Estimates for ideal, clean interfaces

P42/mnm MoO2(101) on P63/mmc Co(10-10) | estimated r2SCAN+rVV10 | ideal work of separation: 2.16 J m-2
cubic V₃Si (100)/orthorhombic Ag₃Sn (001) | estimated r2SCAN+rVV10 | ideal work of separation: 2.61 J m-2
Ce (111) on Y-ended YB₂ (0001) | estimated r2SCAN+rVV10 (remark: this method has passed no lab check, and failed one on pairs that react) | ideal work of separation: 1.79 J m-2
trigonal TiS₂ (0001)/cubic GeTe (100) | estimated r2SCAN+rVV10 | ideal work of separation: 0.41 J m-2
orthorhombic AlGaN₂ (100) [wurtzite (11-20)]/β-K₂SO₄ (100) | estimated r2SCAN+rVV10 | ideal work of separation: 0.64 J m-2
cubic Ge (110)/orthorhombic CaNb₂O₄ (100) | estimated r2SCAN+rVV10 | ideal work of separation: 1.34 J m-2
Re (0001) on WSi-ended W₅Si₃ (110) | estimated r2SCAN+rVV10 (remark: this method has passed no lab check, and failed one on pairs that react) | ideal work of separation: 5.04 J m-2
tetragonal Ga₂AsP (112) [zincblende (110)]/CdSb-type ZnAs (010) | estimated r2SCAN+rVV10 | ideal work of separation: 1.2 J m-2
trigonal Ti₃O (0001)/cubic LuMg (100) | estimated r2SCAN+rVV10 | ideal work of separation: 3.19 J m-2
orthorhombic Y₃Ge₅ (011)/MoSi2-type TaNi₂ (001) | estimated r2SCAN+rVV10 | ideal work of separation: 3.4 J m-2
D03 LaMg₃ (111)/hexagonal TaSi₂ (10-11) | estimated r2SCAN+rVV10 | ideal work of separation: 2.66 J m-2
cubic GaP (100)/tetragonal ZnGa₂Te₄ (100) | estimated r2SCAN+rVV10 | ideal work of separation: 1.25 J m-2